Neural-network predictions for real and hypothetical materials:

Task: estimate the ML-r2SCAN+U+rVV10 and HSE06 result for C3F3LiMnO6 (P213).
Answer: maximum d_33 over all directions 5.0 pC/N

Task: estimate the ML-r2SCAN result for LaAgCr2O8 (I-4).
Answer: maximum d_33 over all directions 2.9 pC/N